Crystal  Symmetry  Method  Plasma energy [eV]
ZrCo15Ge4  P4/mmm  ML-DFT-r2SCAN  3.00